Estimates, from a fitted model

Columns: ML-estimated band gap [electronvolts]; ML-estimated formation enthalpy [eV/at.]; ML-estimated thermal conductivity [W/m·K]; ML-estimated linear expansion coefficient [ppm/K]
K0.98Rb0.02AlSe2: 3.47 -1.4 1.4 25.7
ZnNd₃O₅: 4.36 -3.3 2.2 12.1
RbGa0.85Al0.15S2: 3.57 -1.3 1.1 22.0
CdAl₁.₇Ga₀.₃O₄: 4.56 -2.7 5.4 5.7
SrCu₁.₈₈Pd₀.₁₂O₃: 0.94 -1.5 4.3 13.5
LaMnPSe: 0.97 -1.5 3.0 13.0
I4̄2d CuIn₀.₂₇Ga₀.₇₃S₁.₈₆Se₀.₁₄: 2.01 -0.69 2.8 8.9
Fm-3m Li0.95Na0.05FeO2: 2.04 -1.9 6.3 14.3
AsAuSe4: 1.19 -0.07 1.5 17.3
Pbcm La₄.₂₅Y₀.₇₅As₂S₉Cl₃: 2.69 -1.9 0.9 14.5
Nd₁.₁₈Sr₀.₈₂MnIrO₆: 0.56 -2.5 2.4 8.8
Sn₀.₈₃Al₀.₁₇O₂: 4.13 -2.1 23 4.6
Na₂Hg₂.₁Zn₀.₉Si₂S₈: 2.92 -0.8 0.66 12.7
Ba₃S₄AsCl: 2.90 -1.9 0.9 17.5
Rb₂CaCl₄: 7.70 -2.5 1.4 30.8
TlErTe2: 0.98 -1.1 0.9 16.5
Sr₄SbAsO: 1.41 -1.8 1.1 15.7
LaScZn4P4O17: 5.53 -2.7 2.0 6.5
P2₁/c Cs₁.₂Rb₀.₈CO₃: 5.19 -2.0 0.8 29.9
Tl2Mo0.2W0.8Cl6: 1.78 -1.1 0.9 25.8
Cu2ScSbO6: 2.51 -1.9 4.7 7.6
SrGa2GeS6: 3.24 -1.1 1.0 10.8
YbP₅: 0.54 -0.58 3.9 9.5
FeH5MoBrO5: 2.40 -1.3 1.8 15.8